Estimates, from a fitted model

For each compound: ML-estimated band gap energy [electronvolts]; ML-estimated Debye temperature [K]; ML-estimated atomic volume [Å³]; ML-estimated electronic dielectric constant; ML-estimated thermal conductivity k [W m⁻¹ K⁻¹]
I4̄2d CuGa₀.₁In₀.₉Se₂: 1.05 226 24.0 8.1 3.89
Zn₀.₇Cd₀.₃InGaTe₄: 1.52 190 31.7 8.5 1.59
BiO₃Tl: 1.95 237 15.20 6.5 1.18
K₃NbS₉Sn₂Tl₂: 2.07 177 27.9 5.3 0.58
CuSe9: 1.54 159 26.6 8.9 1.25
CeVH₅CO₇: 2.96 399 9.86 3.09 1.79
Ba₂Tl₀.₃₂Bi₁.₆₈Se₅: 0.97 178 31.1 10.5 0.462
Sr₀.₀₈Cd₁.₉₂NF: 2.51 287 14.90 4.87 3.20